Estimates for ideal, clean interfaces

| Compound | Theory | Remark | Result |
|---|---|---|---|
| tetragonal NbAs(001) on a cubic NaF(100) substrate | ML-estimated r2SCAN+rVV10 | this method failed a lab check: work of separation | work of separation per unit area 0.4 J/m^2 |
| rhombohedral RbLuS₂(0001) on a 4H-CdBr₂(0001) substrate | ML-estimated r2SCAN+rVV10 | - | work of separation per unit area 0.24 J/m^2 |
| cubic La(100) on a rhombohedral LaAlO₃(011̄2) substrate | ML-estimated r2SCAN+rVV10 | this method failed a lab check: work of separation | work of separation per unit area 1.48 J/m^2 |
| V-terminated V₃Si(111) with a Pt(111) overlayer | ML-estimated r2SCAN+rVV10 | this method has passed no lab check, and failed one on pairs that react | interface separation energy 5.32 J/m^2 |
| rutile-type IrO₂(110) on a cubic BP(100) substrate | ML-estimated r2SCAN+rVV10 | this method failed a lab check: work of separation | work of separation per unit area 3.5 J/m^2 |
| hexagonal MoP(101̄0) on a cubic AgBr(100) substrate | ML-estimated r2SCAN+rVV10 | this method failed a lab check: work of separation | work of separation per unit area 0.86 J/m^2 |
| tetragonal Pd₄S(100) on a δ-TaNi₃(001) substrate | ML-estimated r2SCAN+rVV10 | - | work of separation per unit area 3.96 J/m^2 |
| rhombohedral InSe(0001) on an orthorhombic Ba₂ZnBi₂(110) substrate | ML-estimated r2SCAN+rVV10 | - | work of separation per unit area 0.37 J/m^2 |
| Ga(010) on VC(110) (rock salt structure) | ML-estimated r2SCAN+rVV10 | this method has passed no lab check, and failed one on pairs that react | interface separation energy 2.97 J/m^2 |
| Fd-3m LuRh2(111) on Fm-3m LaH2(111) | ML-estimated r2SCAN+rVV10 | - | work of separation per unit area 2.95 J/m^2 |
| PdSi(011) with a Ru(0001) overlayer | ML-estimated r2SCAN+rVV10 | this method has passed no lab check, and failed one on pairs that react | interface separation energy 3.87 J/m^2 |
| orthorhombic IrSi(010) on a hexagonal VB₂(101̄1) substrate | ML-estimated r2SCAN+rVV10 | - | work of separation per unit area 3.26 J/m^2 |
| P21/m ZrTe3(10-1) on Fm-3m Rh(111) | ML-estimated r2SCAN+rVV10 | - | work of separation per unit area 2.19 J/m^2 |
| rhombohedral Sb(0001) on a C49 ZrSi₂(010) substrate | ML-estimated r2SCAN+rVV10 | - | work of separation per unit area 1.61 J/m^2 |
| rhombohedral PdCoO₂(0001) on a cubic ScPd₃(111) substrate | ML-estimated r2SCAN+rVV10 | - | work of separation per unit area 4.4 J/m^2 |
| CsCl-type YAg(110) on an orthorhombic BiVO₄(010) substrate | ML-estimated r2SCAN+rVV10 | this method failed a lab check: work of separation | work of separation per unit area 2.35 J/m^2 |
| Fm-3m AcH2(111) on Pm-3m LaAlO3(110) | ML-estimated r2SCAN+rVV10 | this method failed a lab check: work of separation | work of separation per unit area 1.19 J/m^2 |
| tetragonal YSi₂(001) on a tetragonal TaMoN(001) substrate | ML-estimated r2SCAN+rVV10 | - | work of separation per unit area 1.4 J/m^2 |
| C54-type TiSi₂(010) with an Ag(111) overlayer | ML-estimated r2SCAN+rVV10 | this method has passed no lab check, and failed one on pairs that react | interface separation energy 2.13 J/m^2 |
| tetragonal TaAs(001) on an orthorhombic InOF(101) substrate | ML-estimated r2SCAN+rVV10 | this method failed a lab check: work of separation | work of separation per unit area 3.05 J/m^2 |
| cubic Fe(110) on a cubic Ba₃SnO(110) substrate | ML-estimated r2SCAN+rVV10 | - | work of separation per unit area 1.11 J/m^2 |
| HfO₂(001) (Pbca) on a tetragonal AgYTe₂(001) substrate | ML-estimated r2SCAN+rVV10 | - | work of separation per unit area 0.84 J/m^2 |
| trigonal CaMg₂Sb₂(0001) on a tetragonal MgSiAs₂(110) substrate | ML-estimated r2SCAN+rVV10 | - | work of separation per unit area 0.73 J/m^2 |
| Pnma TiSi(210) on P63/mmc Co(10-10) | ML-estimated r2SCAN+rVV10 | - | work of separation per unit area 3.73 J/m^2 |
| I4/mcm Ta2B(001) on Pm-3m TaIr3(100) | ML-estimated r2SCAN+rVV10 | - | work of separation per unit area 6.7 J/m^2 |
| body-centered cubic W(100) on a half-Heusler YNiSb(100) substrate | ML-estimated r2SCAN+rVV10 | this method failed a lab check: work of separation | work of separation per unit area 3.2 J/m^2 |
| VN(001) with a Pb(111) overlayer | ML-estimated r2SCAN+rVV10 | this method has passed no lab check, and failed one on pairs that react | interface separation energy 0.89 J/m^2 |
| cubic Co₂MnGa(111) on a trigonal CaMg₂Sb₂(0001) substrate | ML-estimated r2SCAN+rVV10 | this method failed a lab check: work of separation | work of separation per unit area 2.18 J/m^2 |
| P63/mmc MoSe2(0001) on R-3m RbTbSe2(0001) | ML-estimated r2SCAN+rVV10 | - | work of separation per unit area 0.27 J/m^2 |
| hexagonal ZrB₂(0001) on a trigonal CaI₂(0001) substrate | ML-estimated r2SCAN+rVV10 | this method failed a lab check: work of separation | work of separation per unit area 0.32 J/m^2 |
| hexagonal Pt₂B(101̄0) on a cubic MgAl₂O₄(111) substrate | ML-estimated r2SCAN+rVV10 | this method failed a lab check: work of separation | work of separation per unit area 2.89 J/m^2 |
| YAlO₃(100) with a Ti(0001) overlayer | ML-estimated r2SCAN+rVV10 | this method failed a lab check: a work of adhesion's change between two substrates | interface separation energy 2.5 J/m^2 |